Surrogate-model predictions

According to estimated r2SCAN, Sn on the Zr site paired with a Zr vacancy in the -4 charge state in ZrO2 (tetragonal) has a rate-limiting migration barrier of 3.13 eV.

According to ML-r2SCAN, the interstitial Au atom with charge -1 in rhombohedral LaAlO3 has a migration enthalpy of 1.25 eV.

At the ML-r2SCAN level, interstitial Zn diffusion in AlAs (F-43m) (zinc-blende, charge +2) shows a migration barrier of 0.51 eV.

At the ML-predicted HSE06 level, vanadium migration by the interstitial mechanism in Si2N2O (Cmc21) (orthorhombic, charge +1) shows a migration barrier of 0.59 eV.

According to estimated r2SCAN, W on interstitial sites in charge state +1 in InGaZnO4 (ordered crystalline) has a migration energy of 0.94 eV.

At the ML-predicted r2SCAN level, migration of interstitial Si in BAs (F-43m) (zinc-blende, charge +2) shows an activation energy for migration of 1.59 eV.

According to estimated r²SCAN, migration of the vanadium interstitial in β-Ga<sub>2</sub>O<sub>3</sub> (charge state +2) has a migration barrier of 0.94 eV.

At the surrogate r2SCAN level, substitutional Re on the Mg sublattice diffusing with a Mg vacancy, q = +1 in MgO (Fm-3m) (rock-salt) shows a kinetic barrier to long-range diffusion of 3.43 eV.

According to ML-estimated HSE06, Ca migration by the interstitial mechanism in GeO2 (P42/mnm) (rutile, charge +2) has an energy barrier for diffusion (excluding formation) of 0.39 eV.

At the surrogate r2SCAN level, Pt_Au bound to a nearest-neighbour Au vacancy in Au (Fm-3m) (fcc) shows a migration barrier of 1.18 eV.

At the ML-estimated r2SCAN level, Bi(i) in the +1 charge state in TiO2 (P42/mnm) (rutile) shows a migration energy of 1.43 eV.

At the ML-estimated r2SCAN level, Zr(i) [0] in Al2O3 (θ-phase) shows a rate-limiting migration barrier of 0.91 eV.

At the estimated r2SCAN level, the -4 state of the Ca_Sc-V_Sc pair in Sc2O3 (bixbyite) shows a migration barrier of 2.52 eV.

According to estimated r2SCAN, the +1 state of As substituting O and migrating via a O vacancy in In2O3 (Ia-3) (bixbyite) has a migration barrier of 2.36 eV.

At the estimated HSE06 level, the +1 state of the interstitial Sc atom in zinc-blende GaAs shows a rate-limiting migration barrier of 1.47 eV.

At the surrogate r2SCAN level, migration of interstitial Lu in YOF (R-3m) (rhombohedral, charge +3) shows a rate-limiting migration barrier of 2.3 eV.